orthorhombic Sc₂₄Cu₄Ag₅Au₁₅ (space group Cmmm) | ML-DFT (r2SCAN) | shear modulus: 38.0 GPa
NbNi₃/Si (001), with interfacial Pd | ML-r2SCAN with HSE06 band edges (remark: this method failed a lab check) | electron barrier: 0.61 eV
RbN3 (space group I4/mcm), interstitial N | ML-r2SCAN with HSE06 band edges (remark: further charges may be stable) | transition level above valence band (+1/0): 1.48 eV
a-Hf₀.₃₈Zr₀.₂₉La₀.₂₁Mg₀.₁₂O₁.₂₅N₀.₃₅ | ML-DFT (r2SCAN) (remark: a learned potential made the glass) | static dielectric constant: 23.2
rhombohedral Zr₂Zn₆Co₂₇Pd (space group R3) | ML-DFT (r2SCAN) | formation energy: -0.02 eV per atom
orthorhombic Al₄Si₁₀OsRu₆Rh₂ (space group Pnma) | ML-DFT (r2SCAN) | bulk modulus: 219 GPa
trigonal Rb₂RhAgH₆ (space group P-3m1) | ML-DFT (r2SCAN) (remark: without LO-TO splitting) | highest zone-center phonon frequency: 1837 cm⁻¹
Ni6Sr2P (space group Fm-3m), (111) surface | ML-DFT (r2SCAN) | work function: 2.99 eV